formula & symmetry & case & method & ionisation energy [eV] \\
\hline
SrSe2F10 & C2/c & (100) surface, from the bulk band edges & ML-DFT-HSE06 & 9.02 \\